crystal  space group  case  functional  remark  result
C$_2$H$_{12}$F$_6$N$_6$Zr  No. 2  -  ML-r2SCAN+rVV10  -  hole eff. mass 10.6 m_0
CdMgAu6  P4/mmm  -  ML-r2SCAN  -  ħω_p 7.78 eV
1T-TaSe$_2$/single-layer ZrNCl contact  -  -  ML-r2SCAN+rVV10  -  unrelaxed separation energy per unit area 0.24 J/m2
Hf$_3$Zr$_3$S$_6$N$_4$  No. 8  native N interstitial (N$_\text{i}$)  ML-DD-RSH-CAM  further charges may be stable  ε(0/-) − E$_v$ 1.08 eV
MgMnO$_2$  No. 166  -  ML-HSEsol  -  static dielectric constant 14.2
orthorhombic NiSi(001)/orthorhombic LaAsTe(001) interface  -  -  ML-r2SCAN+rVV10 with HSE06 band edges  this method failed a lab check  electron barrier height 0.04 eV
crystalline Ti3HfC4 on amorphous HfO2 with 2 O/nm² between them  -  -  ML-r2SCAN  a learned potential made the glass  unrelaxed interfacial separation energy per unit area 3.99 J/m2
IrGe  No. 62  neutral Ir monovacancy (VIr), iridium-rich environment  ML-r2SCAN  -  E$_f$ 0.72 eV